Estimated by a model fitted to DFT

Q: What does ML-estimated r²SCAN+rVV10 give for Zn(0001) in contact with LaGaO3(100) (remark: this method failed a lab check: a work of adhesion's change between two substrates)?
A: The reversible work per unit area to separate the interface into two free surfaces is 0.82 J m-2.

Task: estimate the ML-estimated r²SCAN+rVV10 result for a Fm-3m Ni(110)/R32 Ni3Se2(01-12) stack.
Answer: work per unit area to separate the interface into two free surfaces 3.4 J m-2